Estimated by a model fitted to DFT

* β-Si₃N₄ (P6₃/m), oxygen interstitial migration, 2+ charge state: ML-predicted r²SCAN migration barrier 1.27 eV
* zinc-blende ZnS, sodium-oxygen pair (Na(Zn)–Oᵢ): ML-predicted HSE06 binding energy E_b (positive if bound) for neutral defects 1.21 eV
* diamond cubic Si, palladium-platinum pair (Pd(Si)–Pt(Si)): ML-predicted HSE06 (remark: shallow levels aren't counted) (-1/-2) level relative to the valence band maximum 1.05 eV
* zinc-blende BAs (F4̄3m), boron-vacancy-assisted migration of boron-site calcium, 2+ charge state: ML-estimated HSE06 migration barrier 3.72 eV
* InGaZnO₄ (P2/m), arsenic-tungsten pair (As(Ga)–W(Zn)), an ordered alloy: surrogate HSE06 binding energy E_b (positive if bound) for As(Ga)⁰ + W(Zn)⁺² → (As(Ga)–W(Zn))⁺² 0.23 eV
* 4H-SiC (P6₃mc), aluminum-antimony pair (Al(Si)–Sb(C)): ML-predicted HSE06 binding energy E_b (positive if bound) for Al(Si)⁻¹ + Sb(C)⁺¹ → (Al(Si)–Sb(C))⁰ 0.59 eV
* beta-Ga2O3 (C2/m), Br on O's site next to a vacancy of Ga: estimated HSE06 binding energy E_b (positive if bound) for Br(O)⁺¹ + V(Ga)⁻² → (Br(O)–V(Ga))⁻¹ 2.68 eV
* tetragonal SrTiO₃ (I4/mcm), oxygen-vacancy-assisted migration of oxygen-site fluorine, 3+ charge state: ML-HSE06 migration barrier 0.62 eV
* fluorite-type NiSi₂ (Fm3̄m), nickel-vacancy-assisted migration of nickel-site germanium: ML-estimated r²SCAN migration barrier 3.2 eV
* C-type Sc₂O₃, gallium-hafnium pair (Ga(Sc)–Hf(Sc)): surrogate HSE06 binding energy E_b (positive if bound) for Ga(Sc)⁰ + Hf(Sc)⁻¹ → (Ga(Sc)–Hf(Sc))⁻¹ 0.64 eV
* diamond-cubic Ge (Fd3̄m), beryllium-carbon pair (Be(Ge)–Cᵢ): ML-estimated HSE06 binding energy E_b (positive if bound) for Be(Ge)⁻² + Cᵢ⁺¹ → (Be(Ge)–Cᵢ)⁻¹ 1.41 eV
* α-Al2O3 (R-3c), interstitial Be next to interstitial Mn: ML-predicted HSE06 binding energy E_b (positive if bound) for Beᵢ⁰ + Mnᵢ⁺¹ → (Beᵢ–Mnᵢ)⁺¹ 1.73 eV
* cubic BN, carbon-copper pair (C(B)–Cuᵢ): surrogate HSE06 binding energy E_b (positive if bound) for neutral defects 3.06 eV
* zinc-blende InP (F-43m), Si on In's site next to interstitial Cr: ML-estimated HSE06 binding energy E_b (positive if bound) for neutral defects 0.2 eV
* alpha-quartz GeO2 (P3121), C on Ge's site next to interstitial Mn: ML-predicted HSE06 binding energy E_b (positive if bound) for neutral defects 1.32 eV
* zinc-blende Si₀.₅Ge₀.₅, sodium-silicon pair (Na(Si)–Siᵢ), an ordered alloy: ML-estimated HSE06 (remark: shallow levels aren't counted) (+1/0) level relative to the valence band maximum 0.45 eV
* cubic In₂O₃, germanium on the indium site paired with the vanadium interstitial: estimated HSE06 binding energy E_b (positive if bound) for E_F at the CBM 0.1 eV
* wurtzite ZnO (P6₃mc), palladium interstitial migration, 2+ charge state: surrogate r²SCAN migration barrier 0.82 eV
* zinc-blende CdTe (F4̄3m), indium interstitial migration, 1+ charge state: ML-r²SCAN migration barrier 0.87 eV
* zinc-blende GaAs (F-43m), interstitial H next to interstitial H: ML-HSE06 binding energy E_b (positive if bound) for neutral defects 2.78 eV
* A-La₂O₃, bromine-titanium pair (Br(O)–Ti(La)): estimated HSE06 (remark: shallow levels aren't counted) (0/-2) level relative to the valence band maximum 4.79 eV
* wurtzite AlN (P63mc), vacancy of N next to interstitial Al: estimated HSE06 binding energy E_b (positive if bound) for V(N)⁺¹ + Alᵢ⁺¹ → (V(N)–Alᵢ)⁺² 2.59 eV
* low quartz (SiO₂), lithium-magnesium pair (Li(Si)–Mg(Si)): estimated HSE06 binding energy E_b (positive if bound) for neutral defects 3.93 eV
* tungstenite (WS₂) (P6₃/mmc), chlorine-titanium pair (Cl(S)–Ti(W)): ML-HSE06 binding energy E_b (positive if bound) for Cl(S)⁺¹ + Ti(W)⁻¹ → (Cl(S)–Ti(W))⁰ 1.08 eV